ML estimates

ML-r2SCAN+rVV10 gives Sb4N in Pa-3 a predicted energy gap of 0.0 eV.
ML-hybrid DFT (HSE06) predicts that Si0.46Sr0.41Al0.13O1.23N0.2 glass (remark: a learned potential made the glass) has a predicted band gap including tail states of 4.4 eV.
ML-HSE06 + SOC predicts that In0.0625Al0.5Ga0.4375As0.1875Sb0.8125/In0.5625Ga0.4375As0.75Sb0.25 on InAs(001) (remark: this method failed a lab check) has an E_c(In0.5625Ga0.4375As0.75Sb0.25) - E_c(In0.0625Al0.5Ga0.4375As0.1875Sb0.8125) of -1.0 eV.
ML-DFT (r2SCAN) predicts that Ag2NiS4Sn in P1 (remark: without LO-TO splitting) has a highest phonon wavenumber at q = 0 (without LO–TO splitting) of 345 1/cm.